- Ce(001) bonded to ζ-Fe2N-structured V₂C(111): ML-r2SCAN+rVV10 (remark: this method failed a lab check) work of separation 3.26 J/m2
- Co(0001) bonded to anti-CdI2-structured Ta₂C(0001): ML-r2SCAN+rVV10 (remark: this method failed a lab check) work of separation 5.37 J/m2
- Ba(110) bonded to rhombohedral MoB2-structured MoB₂(01−12): ML-r2SCAN+rVV10 (remark: this method failed a lab check) work of separation 2.27 J/m2
- Pt(001) bonded to Al-terminated γ-LiAlO2-structured LiAlO₂(101): ML-r2SCAN+rVV10 (remark: this method failed a lab check) work of separation 1.62 J/m2
- CuAu(101) bonded to Nb-terminated 211 MAX-structured Nb₂AlC(0001): ML-r2SCAN+rVV10 (remark: this method failed a lab check) work of separation 4.12 J/m2
- Cu3Au(111) on MoSi2(101) (molybdenum disilicide structure): ML-r2SCAN+rVV10 (remark: this method failed a lab check) work of separation 3.10 J/m2
- Ta(110) bonded to BN(0001) (layered boron nitride type): ML-r2SCAN+rVV10 (remark: this method failed a lab check) work of separation 0.43 J/m2
- Pb(111) bonded to molybdenum disilicide-structured WSi₂(001): ML-r2SCAN+rVV10 (remark: this method failed a lab check) work of separation 1.46 J/m2